Calculated results with some random noise added

[approximate HSE06] wurtzite GaN (P63mc), In_Ga-H_i pair: neutral binding energy = 0.36 eV
[approximate HSE06] o-HfO2 (Pca21), substitutional silicon on the hafnium sublattice beside scandium substituting for hafnium: binding energy (positive if they attract) (Sc_Hf(-1) + Si_Hf(-1) → Sc_Hf–Si_Hf(-2)) = -0.18 eV
[approximate HSE06] silicon, complex of an As_Si substitution and an extra, interstitial Cl atom: binding energy of the complex formed via As_Si(+1) + Cl_i(+1) → As_Si–Cl_i(+2) = -0.25 eV
[approximate HSE06] α-quartz SiO2, O atom at an interstitial site beside a Ge_Si substitution: binding energy (positive if they attract) (Fermi level at mid-gap) = -0.01 eV